Machine-learning estimates for real and hypothetical materials (not simulated directly)

Task: estimate the ML-r2SCAN+U result for Mg2CrNb2O8 [P-1].
Answer: shear modulus 57 GPa

Task: estimate the ML-r2SCAN+rVV10 result for a-C81H19 (2.240 g/cc) (remark: a learned potential made the glass).
Answer: per-atom formation energy 0.40 eV atom⁻¹